{"compound": "STeZn₂", "space_group": "I-42d", "method": "ML-HSE06", "electronic permittivity": 6.41}